Learned estimates of DFT results

At the ML-r²SCAN level, NaH (space group Fm-3m, No. 225) shows a hole mass of 1.37 m0.

According to ML-r2SCAN+U, Ba4Mn2O7 (space group Cmce, No. 64) has a hole mass of 5.0 m0.

According to ML-r2SCAN+U, ZnMnF4 (space group Cm) has a hole mass of 9.3 m0.

At the ML-r2SCAN+rVV10 level, La6Gd2S3Br6N4 (space group Fmm2, No. 42) shows a hole mass of 2.53 m0.

At the ML-r2SCAN+rVV10 level, Rb4SrBr6 (space group R-3c, No. 167) shows a hole mass of 9.2 m0.

At the ML-r2SCAN+rVV10, without spin-orbit coupling, averaged at 300 K, over all directions level, Al13Tl2Ga5As20 (space group P4/n, No. 85) shows an average hole effective mass of 0.67 m0.

At the ML-r2SCAN+U level, Ba4MgCdS8 (space group C2/c, No. 15) shows a hole mass of 2.27 m0.

According to ML-r²SCAN, Zn3TiVN5 (space group P2_1, No. 4) has a hole mass of 1.62 m0.

At the ML-r²SCAN level, GdMnO4 (space group I4_1/amd, No. 141) shows a hole mass of 4.0 m0.

At the ML-r²SCAN level, C6H14N2 (space group P21/c) shows a hole mass of 4.1 m0.

At the ML-r2SCAN+rVV10 level, K3NaTi2Se6 (space group C2/m, No. 12) shows a hole mass of 0.70 m0.

At the ML-r2SCAN+U level, Hg2Ni3O8 (space group C2/m, No. 12) shows a hole mass of 2.66 m0.